The (01-12) facet of Hg7Rb2 (P-3m1) was studied in ML-r2SCAN meta-GGA, where its work function equals 3.01 eV.